Learned estimates of DFT results for possibly hypothetical materials:

Compound	Space group	Case	Theory	Remark	Result
Li15Pd28Sb12Tm9	Pmm2, #25	-	ML-r2SCAN	-	room-temperature resistivity 37.5 μΩ-cm
Cu7Dy4Mg20	P-1, #2	-	ML-r2SCAN	-	plasma energy 3.42 eV
Ac2O7Zr2	Fd-3m, #227	Zr-site Nb, defect formation energy minimized over growth conditions	ML-r²SCAN with HSE06 band edges	further charges may be stable	defect formation energy E^f for a mid-gap Fermi level -0.42 eV
amorphous Ti75Cr19Nb6 oxide	-	-	ML-r²SCAN+rVV10	a learned potential made the glass	ΔE_f -3.04 eV atom⁻¹
HfMn2Sr4Te10Zr	P-1, #2	-	ML-HSE06	-	predicted band gap 0.78 eV
CCo16P15	Cm, #8	-	ML-PBEsol	-	shear modulus 119 GPa
La2SrTe4	Cmcm, #63	missing La atom, defect formation energy minimized over growth conditions	ML-r²SCAN with HSE06 band edges	further charges may be stable	defect formation energy E^f for a mid-gap Fermi level 2.13 eV
P (phosphorus)	Cmce, #64	dilute substitutional B	ML-r²SCAN+rVV10	-	E_sol relative to the pure solute element 0.88 eV